- ScCoNiP$_2$ (space group Cmmm): ML-GGA-PBEsol formation energy -1.0 eV per atom
- C$_{24}$H$_{24}$CuN$_6$O$_{14}$S$_2$ (space group P$\bar{1}$): ML-r²SCAN+rVV10 formation energy -0.3 eV per atom